However they are worded, all statements below give machine-learned estimates of the named method's results, not calculations or measurements. Some random noise has been added.

Next is a complex of one Y atom in place of a host Ce atom and substitutional B on the Ce site at nearest-neighbour separation in CeO2 (Fm-3m), where surrogate HSE06 puts the pairing energy (isolated neutral defects minus neutral pair, positive if bound) at 0.92 eV.
According to surrogate HSE06, the pair stabilization energy (energy saved by combining two neutral defects into a neutral complex) for the Ti-on-Te substitution immediately neighbouring one Sb atom in place of a host Mo atom in monolayer MoTe2 equals about 1.5 eV.
At the surrogate HSE06 level, the incremental binding energy (separate cluster and interstitial minus the combined complex, all neutral) for the vacancy-dopant cluster Al3V in Si with interstitial Pd attached is 2.8 eV.
For one W atom in an interstitial position with Re substituting for Ge as its nearest neighbour in germanium, we find the surrogate HSE06 pair binding energy (energy of the isolated neutral defects minus that of the neutral pair) to be 2.5 eV.
Surrogate HSE06 | a defect pair in bulk 2H-WS2 with a vacancy on the W sublattice next to interstitial N | neutral-pair binding energy (positive when the pair is more stable than its separate neutral parts) | about 1.5 eV
For the first-neighbour pair formed by a single Hf interstitial and Li at an interstitial site in Ge, the surrogate HSE06 binding energy (neutral pair relative to its separate neutral parts, positive if bound) is about 1.0 eV.
Based on surrogate r2SCAN, the bulk-to-interface segregation energy for the As-on-Si substitution at the SiGe(001) face beneath a layer of ErPt3 (remark: an idealized interface) is estimated at -0.8 eV.
